Estimated by a model fitted to DFT

We ran ML-r2SCAN+rVV10 on Ti$_{5}$Si$_{3}$(0001) (P6$_{3}$/mcm) grown on RbLaO$_{2}$(0001) (R$\bar{3}$m) (remark: this method failed a lab check: work of separation) and found that its work of separation is 1.2 J/m².
When Mo$_{2}$N(101) (I4$_{1}$/amd) grown on YSi$_{2}$(10$\bar{1}$1) (P6/mmm) is calculated with ML-r2SCAN+rVV10, the work of separation is 3.9 J/m².
When a Pb(111) coating on MnP-structured IrSi(011) is calculated with ML-r2SCAN+rVV10 (remark: this method has passed no lab check, and failed one on pairs that react), the work of separation is 1.5 J/m².
When PdHg(110) (P4/mmm) grown on ScRh$_{3}$(110) (Pm$\bar{3}$m) is calculated with ML-r2SCAN+rVV10, the work of separation is 2.8 J/m².
We ran ML-r2SCAN+rVV10 on Pr(0001) (P6$_{3}$/mmc) grown on RbHoSe$_{2}$(10$\bar{1}$4) (R$\bar{3}$m) (remark: this method failed a lab check: work of separation) and found that its work of separation is 1.2 J/m².
When Fd-3m YIr2(100) on Fd-3m LaRh2(100) is calculated with ML-r2SCAN+rVV10, the work of separation is 4.5 J/m².
When Fm-3m NbN(100) on P6/mmm TaB2(0001) is calculated with ML-r2SCAN+rVV10, the work of separation is 3.2 J/m².
We ran ML-r2SCAN+rVV10 on Ti$_{3}$AlC$_{2}$(0001) (P6$_{3}$/mmc) grown on YCrO$_{3}$(110) (Pnma) (remark: this method failed a lab check: work of separation) and found that its work of separation is 3.4 J/m².
We ran ML-r2SCAN+rVV10 on Na(111) (Im$\bar{3}$m) grown on AgCoO$_{2}$(0001) (P6$_{3}$/mmc) (remark: this method failed a lab check: work of separation) and found that its work of separation is 3 J/m².
When TaSb$_{2}$(10$\bar{1}$) (C2/m) grown on TaTe$_{2}$(20$\bar{1}$) (C2/m) is calculated with ML-r2SCAN+rVV10, the work of separation is 0.5 J/m².
We ran ML-r2SCAN+rVV10 on ThN(100) (Fm$\bar{3}$m) grown on TbZn(111) (Pm$\bar{3}$m) and found that its work of separation is 2.1 J/m².
We ran ML-r2SCAN+rVV10 on TbHg(100) (Pm$\bar{3}$m) grown on Ba$_{3}$GeO(010) (Pnma) (remark: this method failed a lab check: work of separation) and found that its work of separation is 1.4 J/m².
We ran ML-r2SCAN+rVV10 on ZrSi$_{2}$(010) (Cmcm) grown on AlGaN$_{2}$(100) (Pmc2$_{1}$) [wurtzite (11-20)] (remark: this method failed a lab check: work of separation) and found that its work of separation is 3.2 J/m².
When Pt$_{2}$Si(100) (I4/mmm) grown on Al(100) (Fm$\bar{3}$m) is calculated with ML-r2SCAN+rVV10, the work of separation is 3.2 J/m².
We ran ML-r2SCAN+rVV10 on Ir(001) on YPO4(100) (zircon structure) (remark: this method failed a lab check: a work of adhesion's change between two substrates) and found that its work of separation is 1 J/m².
We ran ML-r2SCAN+rVV10 on SrPd$_{2}$(111) (Fd$\bar{3}$m) grown on MoS$_{2}$(0001) (P6$_{3}$/mmc) (remark: this method failed a lab check: work of separation) and found that its work of separation is 1.2 J/m².